Formula	Theory	Remark	Reversible work of separation per unit interface area [J m-2]
bilayer RuSe	ML-r2SCAN+rVV10	this method failed a lab check	0.448
bilayer LuOBr	ML-r2SCAN+rVV10	this method failed a lab check	0.272
CuBr(OH) (2L)	ML-r2SCAN+rVV10	this method failed a lab check	0.389
bilayer GeTeS	ML-r2SCAN+rVV10	this method failed a lab check	0.265